Estimates from a network trained on simulations for real and hypothetical materials

Calculations on SnSe monolayer/Ir (111) with ML-r²SCAN+rVV10 yield an unrelaxed W$_{sep}$ of 1.81 J/m².

Calculations on phosphorene monolayer/Mo (110) with ML-r²SCAN+rVV10 yield an unrelaxed W$_{sep}$ of 4.83 J/m².

With ML-r²SCAN+rVV10, we obtain for BiOCl monolayer/AuIn$_{2}$ (111) an unrelaxed W$_{sep}$ of 0.27 J/m².

With ML-r²SCAN+rVV10, we obtain for BiOBr monolayer/Ni (111) an unrelaxed W$_{sep}$ of 0.53 J/m².

With ML-r²SCAN+rVV10, we obtain for BiOCl monolayer/TaS$_{2}$ an unrelaxed W$_{sep}$ of 0.23 J/m².

Calculations on SnS monolayer/TiS$_{2}$ with ML-r²SCAN+rVV10 yield an unrelaxed W$_{sep}$ of 0.40 J/m².

Calculations on MoSSe monolayer (Se side down)/MoSi$_{2}$ (110) with ML-r²SCAN+rVV10 yield an unrelaxed W$_{sep}$ of 0.77 J/m².

With ML-r²SCAN+rVV10, we obtain for SnO monolayer/PdBi$_{2}$ an unrelaxed W$_{sep}$ of 0.25 J/m².